Estimated by a model fitted to DFT

At the surrogate HSE06 level, migration of interstitial Cr in SiC (F-43m) (3C, charge +2) shows an energy barrier for diffusion (excluding formation) of 3.19 eV. According to ML-r2SCAN, the -4 state of substitutional Re on the Al sublattice diffusing with a Al vacancy in Al2O3 (corundum) has a hopping barrier for long-range diffusion of 2.64 eV. According to surrogate HSE06, the Na_Si-Na_i complex in α-quartz SiO2 (P3221) (remark: shallow levels aren't counted) has a location of ε(0/-1) above the valence band edge of 2.46 eV. According to ML-HSE06, manganese at a gallium site next to a Co_i interstitial in wurtzite GaN has a binding energy of the neutral pair of 2.57 eV.